These calculated values have been blurred a little, so none is exact

Calculations on interstitial oxygen paired with interstitial oxygen (O_i–O_i) in zinc-blende Si0.5Ge0.5 (ordered alloy) with approximate HSE06 yield a pairing energy (positive if bound) for Fermi level at the conduction band minimum of 0.74 eV.

Calculations on C on S's site next to F on S's site in 2H-MoS2 (P63/mmc) with approximate HSE06 (remark: at or just beyond a band edge in HSE06) yield a (2-/3-) defect level above the top of the valence band of 1.5 eV.

With approximate HSE06, we obtain for a vacancy of O next to interstitial H in θ-Al2O3 (C2/m) a pairing energy (positive if bound) for v_O^0 + H_i^- → (v_O-H_i)^- of 0.23 eV.

Calculations on B on N's site next to C on N's site in h-BN (P63/mmc) with approximate HSE06 yield a pairing energy (positive if bound) for Fermi level in the middle of the gap of 0.28 eV.

With approximate HSE06, we obtain for a boron-for-silicon substitution paired with an oxygen vacancy defect (BSi–VO) in hafnon (HfSiO4) (remark: B_Si–v_O(-5) has rearranged away from the named sites; some electrons of B_Si–v_O(-5) may be the host's own; B_Si–v_O(-5) may not be converged; some electrons of v_O(-3) may be the host's own) a pairing energy (positive if bound) for B_Si^- + v_O^3- + e⁻ → (B_Si-v_O)^5- of -1.17 eV.

Calculations on diffusion of interstitial germanium in ZnS (F-43m) (zinc-blende, q=0) with approximate r2SCAN yield a migration barrier in all three dimensions of 0.59 eV.

Calculations on Ag on Zn's site next to Al on Zn's site in wurtzite ZnO (P63mc) with approximate HSE06 yield a (+/0) defect level below the bottom of the conduction band of 1.59 eV.

With approximate HSE06, we obtain for a magnesium-for-zirconium substitution paired with a niobium-for-zirconium substitution (MgZr–NbZr) in monoclinic ZrO2 (P2_1/c) a pairing energy (positive if bound) for Mg_Zr^2- + Nb_Zr^+ → (Mg_Zr-Nb_Zr)^- of 0.04 eV.

With approximate HSE06, we obtain for a fluorine-for-oxygen substitution paired with a scandium-for-hafnium substitution (FO–ScHf) in monoclinic HfO2 a pairing energy (positive if bound) for F_O^+ + Sc_Hf^- → (F_O-Sc_Hf)^0 of 0.5 eV.

Calculations on a chlorine-for-oxygen substitution paired with a zinc-for-gallium substitution (ClO–ZnGa) in β-Ga2O3 (C2/m) with approximate HSE06 yield a pairing energy (positive if bound) for Fermi level at the host's own trapped hole's level of 0.25 eV.

Calculations on an arsenic-for-nitrogen substitution paired with a nitrogen vacancy defect (AsN–VN) in GaN with approximate HSE06 yield a (0/-) defect level above the top of the valence band of 3.6 eV.

Calculations on Al on In's site next to Mg on In's site in bixbyite In2O3 (Ia-3) with approximate HSE06 yield a (0/-) defect level above the top of the valence band of 0.86 eV.

With approximate r2SCAN, we obtain for vacancy-mediated gold diffusion on the iridium sublattice in Ir a migration barrier in all three dimensions of 2.9 eV.

Calculations on a beryllium-for-aluminum substitution paired with a hafnium-for-aluminum substitution (BeAl–HfAl) in AlN with approximate HSE06 yield a (0/-) defect level above the top of the valence band of 5.39 eV.

With approximate HSE06, we obtain for boron at a substitutional site paired with interstitial silicon (B_Si–Si_i) in Si a pairing energy (positive if bound) for Fermi level in the middle of the gap of 0.81 eV.

Calculations on a zinc-on-gallium antisite defect paired with a gallium vacancy defect (ZnGa–VGa) in InGaZnO4 (P2/m) (ordered alloy) with approximate HSE06 (remark: v_Ga(-2) can rearrange into a lower defect; v_Ga can rearrange into a lower defect) yield a pairing energy (positive if bound) for Zn_Ga^- + v_Ga^2- → (Zn_Ga-v_Ga)^3- of -0.19 eV.

Calculations on diffusion of interstitial antimony in CaF2 (Fm-3m) (fluorite-type, q=-1) with approximate HSE06 (remark: The lowest form's or the saddle's largest moves, in the smaller cell and then in HSE06, add up to over 0.8 Å, so HSE06's value is less sure) yield a migration barrier in all three dimensions of 0.15 eV.

With approximate r2SCAN, we obtain for diffusion of interstitial iron in YF3 (Pnma) (orthorhombic, q=+3, unpaired electrons: 5) a migration energy barrier along the [0 1 0] direction of 2.05 eV.

With approximate HSE06, we obtain for a carbon-on-silicon antisite defect paired with a magnesium-for-silicon substitution (CSi–MgSi) in 4H-SiC (P6_3mc) a pairing energy (positive if bound) for C_Si^0 + Mg_Si^0 → (C_Si-Mg_Si)^0 of 0.67 eV.

With approximate r2SCAN, we obtain for H migration by the interstitial mechanism in CdTe (F-43m) (zinc-blende, charge +1) a migration barrier in all three dimensions of 0.91 eV.

Calculations on a boron-for-silicon substitution paired with a nitrogen vacancy defect (BSi–VN) in β-Si3N4 with approximate HSE06 (remark: B_Si–v_N(-2) has rearranged away from the named sites) yield a (0/2-) defect level above the top of the valence band of 4.46 eV.

With approximate HSE06, we obtain for Sr on Hf's site next to Y on Zr's site in HfZrO4 (Pc) (an ordered alloy) (remark: the host may rearrange around Sr_Hf–Y_Zr(+1); the host may rearrange around Sr_Hf–Y_Zr(0)) a (+/0) defect level below the bottom of the conduction band of 5.07 eV.

Calculations on N on As's site next to S on As's site in zinc-blende GaAs (F-43m) with approximate HSE06 yield a pairing energy (positive if bound) for Fermi level in the middle of the gap of 0.19 eV.

Calculations on diffusion of interstitial carbon in TiO2 (I4_1/amd) (anatase, q=+4) with approximate HSE06 yield a migration barrier in all three dimensions of 0.91 eV.

Calculations on Al on Y's site next to Ca on Y's site in cubic Y2O3 (Ia-3) with approximate HSE06 yield a pairing energy (positive if bound) for Fermi level in the middle of the gap of -0.05 eV.

With approximate HSE06, we obtain for diffusion of interstitial copper in ZnSe (q=+1) a migration barrier in all three dimensions of 0.72 eV.

Calculations on a zirconium-for-scandium substitution paired with a zirconium-for-scandium substitution (ZrSc–ZrSc) in cubic Sc2O3 (Ia-3) with approximate HSE06 yield a (0/-) defect level above the top of the valence band of 6.29 eV.

Calculations on a chlorine-for-sulfur substitution paired with a chlorine-for-sulfur substitution (ClS–ClS) in 2H-WS2 (P6_3/mmc) with approximate HSE06 yield a (+/0) defect level above the top of the valence band of 0.99 eV.

Calculations on a fluorine-for-oxygen substitution paired with an antimony-for-germanium substitution (FO–SbGe) in rutile GeO2 with approximate HSE06 yield a pairing energy (positive if bound) for Fermi level at the valence band maximum of -0.08 eV.

With approximate HSE06, we obtain for a sulfur-for-phosphorus substitution paired with a phosphorus vacancy defect (SP–VP) in InP (remark: the host may rearrange around S_P–v_P(0)) a pairing energy (positive if bound) for neutral pair from neutral constituents of 0.35 eV.

Calculations on an aluminum-for-titanium substitution paired with a magnesium-for-titanium substitution (AlTi–MgTi) in tetragonal SrTiO3 with approximate HSE06 (remark: sensitive to the host's soft mode; the perfect host can distort, which the reference lacks) yield a pairing energy (positive if bound) for Fermi level at the conduction band minimum of -0.04 eV.

With approximate HSE06, we obtain for an aluminum-for-silicon substitution paired with a carbon-for-nitrogen substitution (AlSi–CN) in sinoite (Si2N2O) (remark: the host may rearrange around Al_Si–C_N(+2)) a pairing energy (positive if bound) for Fermi level at the valence band maximum of 1.82 eV.